Neural-network predictions for real and hypothetical materials

With ML-r²SCAN, we obtain for SrTlIO6 in No. 182 a predicted hydrostatic deformation potential of the gap (dE_g/dlnV) of -3.35 eV.
Calculations on Sr3TeS6 in P21/c with ML-r²SCAN yield a predicted hydrostatic deformation potential of the gap (dE_g/dlnV) of -1.23 eV.
With ML-r²SCAN, we obtain for Fe2Rb5O4 in No. 2 a predicted hydrostatic deformation potential of the gap (dE_g/dlnV) of -2.58 eV.
Calculations on Hf15SiO32 in No. 229 with ML-r²SCAN yield a predicted hydrostatic deformation potential of the gap (dE_g/dlnV) of -0.33 eV.
With ML-r2SCAN+U, we obtain for Mo2GaCuO8 in No. 164 a predicted hydrostatic deformation potential of the gap (dE_g/dlnV) of 2.20 eV.
Calculations on C6H8Ir2O6 in No. 2 with ML-r2SCAN+rVV10 yield a predicted hydrostatic deformation potential of the gap (dE_g/dlnV) of 0.52 eV.
With ML-r2SCAN+U, we obtain for TaGd2O5 in No. 62 a predicted hydrostatic deformation potential of the gap (dE_g/dlnV) of 0.33 eV.
Calculations on InTeSe2 in P1 with ML-r2SCAN+rVV10 yield a predicted hydrostatic deformation potential of the gap (dE_g/dlnV) of 1.47 eV.
Calculations on ordered In1.5Ga0.5F3 in No. 225 with ML-r²SCAN yield a predicted hydrostatic deformation potential of the gap (dE_g/dlnV) of 4.24 eV.
With ML-r²SCAN, we obtain for Ga4NaK3O8 in No. 14 a predicted hydrostatic deformation potential of the gap (dE_g/dlnV) of -3.52 eV.
Calculations on TiCaO3 in No. 62 with ML-r²SCAN yield a predicted hydrostatic deformation potential of the gap (dE_g/dlnV) of -2.90 eV.
Calculations on CaGa4Si2Ni2Te13 in No. 2 with ML-r2SCAN+rVV10 yield a predicted hydrostatic deformation potential of the gap (dE_g/dlnV) of 1.66 eV.
Calculations on Ge3H10N10O in No. 2 with ML-r2SCAN+rVV10 yield a predicted hydrostatic deformation potential of the gap (dE_g/dlnV) of -1.44 eV.
With ML-r²SCAN, we obtain for La4Rb2O7 in No. 2 a predicted hydrostatic deformation potential of the gap (dE_g/dlnV) of -1.99 eV.
With ML-r2SCAN+rVV10, we obtain for Al3TaSr2CS7 in No. 215 a predicted hydrostatic deformation potential of the gap (dE_g/dlnV) of 0.88 eV.
Calculations on B26H22Bi2I6S4 in P-1 with ML-r2SCAN+rVV10 yield a predicted hydrostatic deformation potential of the gap (dE_g/dlnV) of 0.74 eV.
With ML-r2SCAN+rVV10, we obtain for C6H6Nb2O2 in No. 1 a predicted hydrostatic deformation potential of the gap (dE_g/dlnV) of 1.76 eV.
Calculations on B18H20N2NiTe4 in No. 2 with ML-r2SCAN+rVV10 yield a predicted hydrostatic deformation potential of the gap (dE_g/dlnV) of 0.65 eV.
Calculations on Mg2ZnF6 in No. 12 with ML-r²SCAN yield a predicted hydrostatic deformation potential of the gap (dE_g/dlnV) of -2.19 eV.
With ML-r2SCAN+rVV10, we obtain for BaMgCrF7 in P21/c a predicted hydrostatic deformation potential of the gap (dE_g/dlnV) of -0.87 eV.
With ML-r²SCAN, we obtain for SnTiF6 in No. 5 a predicted hydrostatic deformation potential of the gap (dE_g/dlnV) of 3.03 eV.
With ML-r2SCAN+U, we obtain for Cs3O5F3 in No. 9 a predicted hydrostatic deformation potential of the gap (dE_g/dlnV) of 0.56 eV.
With ML-r2SCAN+rVV10, we obtain for C7H7PdBr2 in No. 142 a predicted hydrostatic deformation potential of the gap (dE_g/dlnV) of 0.87 eV.
Calculations on BaTi2Pb3O8 in I-4m2 with ML-r2SCAN+U yield a predicted hydrostatic deformation potential of the gap (dE_g/dlnV) of 1.95 eV.
With ML-r²SCAN, we obtain for BiNb2CaO4F7 in No. 12 a predicted hydrostatic deformation potential of the gap (dE_g/dlnV) of 0.73 eV.
With ML-r²SCAN, we obtain for Mg3P11 in No. 8 a predicted hydrostatic deformation potential of the gap (dE_g/dlnV) of 1.40 eV.
With ML-r²SCAN, we obtain for AlMgLiS3 in No. 9 a predicted hydrostatic deformation potential of the gap (dE_g/dlnV) of -2.96 eV.
With ML-r²SCAN, we obtain for Ba3Sr4BeTeO11 in Pm a predicted hydrostatic deformation potential of the gap (dE_g/dlnV) of -4.97 eV.
With ML-r²SCAN, we obtain for RuSSe in P213 a predicted hydrostatic deformation potential of the gap (dE_g/dlnV) of 0.56 eV.
With ML-r2SCAN+U, we obtain for Ni5SrCs2F14 in No. 2 a predicted hydrostatic deformation potential of the gap (dE_g/dlnV) of -0.08 eV.
With ML-r²SCAN, we obtain for IrMgY2O6 in No. 4 a predicted hydrostatic deformation potential of the gap (dE_g/dlnV) of 0.77 eV.
Calculations on IrAg2Y2Rb2O7 in No. 2 with ML-r²SCAN yield a predicted hydrostatic deformation potential of the gap (dE_g/dlnV) of 0.56 eV.